Learned estimates of DFT results for materials that may not exist.

formula & symmetry & case & functional & remark & result \\
\hline
cubic Ba1 Cs1 Mo1 O6 Sc1 & F-43m, #216 & - & ML-HSEsol & - & enthalpy of formation -2.70 eV atom⁻¹ \\
amorphous Hf52Fe48 oxide & - & - & ML-r2SCAN meta-GGA & a learned potential made the glass & static dielectric constant 18.1 \\
rhombohedral K1 N1 O2 Zr2(10-11) & R3m, #160 & - & ML-r2SCAN meta-GGA & - & surface energy γ 0.99 J/m2 \\
monoclinic Sc3SnTe2 (scandium tin telluride) & C2/m, #12 & - & ML-r²SCAN+rVV10 & - & enthalpy of formation -1.16 eV atom⁻¹ \\
interface of In0.5625Al0.4375As0.25P0.75 with Al0.6875Ga0.3125As0.5Sb0.5, coherently strained to (001)-oriented GaAs & - & - & ML-HSE06 with spin–orbit coupling & this method failed a lab check & band offset VBM(In0.5625Al0.4375As0.25P0.75) − VBM(Al0.6875Ga0.3125As0.5Sb0.5) -0.86 eV \\
Fm-3m Au (110)/I4/mmm Ca4As2O (001) stack & - & - & ML-r²SCAN+rVV10 & this method failed a lab check & ideal work of separation 1.62 J/m2 \\
Cs2Ti5O13 & P1 & - & ML-r²SCAN+U & without LO-TO splitting & highest-frequency Γ mode without LO–TO splitting 1121 cm⁻¹ \\
largely disordered PtTi/HfO2 interface & - & - & ML-r2SCAN meta-GGA & a learned potential made the glass; this method failed a lab check & EWF 3.86 eV \\
C2/m AlNbO4 (001)/P-3m1 La2O2Se (0001) junction & - & - & ML-r²SCAN+rVV10 with HSE06 band edges & - & band offset VBM(AlNbO4) − VBM(La2O2Se) -2.37 eV \\
orthorhombic Ra2Sc10V3O25 (radium scandium vanadium oxide) & Pmm2, #25 & - & ML-r²SCAN+U and HSE06 & - & static relative permittivity 23.0 \\
tetragonal Ta5Ge3 (tantalum germanide) & I4/mcm, #140 & pair of Ge_Ta and Ta_Ge antisite defects, charge: 0 & ML-r2SCAN meta-GGA & - & energy cost of swapping two nearby atoms 3.41 eV \\
Sb (0001) coating on NiGe (011) & - & - & ML-r²SCAN+rVV10 & this method failed a lab check & ideal work of separation 0.85 J/m2 \\
Ni (111)–1L-α-In2Se3 (octahedral In down) interface & - & - & ML-r²SCAN+rVV10 & - & work of adhesion W_adh for rigid separation 1.91 J/m2 \\
P5Mo3O20 & P1 & neutral Mo vacancy, Mo-rich & ML-r²SCAN+U & - & defect formation energy 9.04 eV \\
non-crystalline Si0.39Y0.29Sc0.24Ti0.08O1.735 & - & - & ML-HSE06 hybrid DFT & a learned potential made the glass & estimated bandgap with tail states 4.87 eV \\
interface of Sr0.5Pb0.5Sn0.5Ti0.5O3 with Ba0.5Sr0.5TiO3, coherently strained to (001)-oriented SrSn0.5Ti0.5O3 & - & - & an ML model of a dielectric-dependent hybrid with spin–orbit coupling & this method failed a lab check & band offset CBM(Ba0.5Sr0.5TiO3) − CBM(Sr0.5Pb0.5Sn0.5Ti0.5O3) -0.99 eV \\